{"compound": "triclinic La6CoBr10", "space_group": "P-1", "method": "ML-r2SCAN+rVV10", "effective mass (holes) [m_e]": 3}
{"compound": "P3H3SeS2", "space_group": "Pmmn", "method": "ML-r2SCAN+rVV10", "effective mass (holes) [m_e]": 0.7}
{"compound": "trigonal PbZnO2", "space_group": "P-3m1", "method": "ML-DFT-r2SCAN", "effective mass (holes) [m_e]": 1.6}
{"compound": "Hf2V2Si5N12", "space_group": "C2/m", "method": "ML-DFT-r2SCAN", "effective mass (holes) [m_e]": 3.0}